A fitted model's guesses for possibly hypothetical materials

When the selenium–copper anti-site defect pair in Y₄CuSn₃Se₁₂ (Amm2, orthorhombic) (charge: 0) is calculated with ML-r²SCAN+rVV10, the defect formation energy E_form of a closely spaced antisite pair is 2.15 eV. We ran ML-r²SCAN+U on the arsenic–uranium anti-site defect pair in U₃Mo₁₃As₅O₅₃ (Imm2, orthorhombic) (charge: 0) and found that its defect formation energy E_form of a closely spaced antisite pair is 1.82 eV.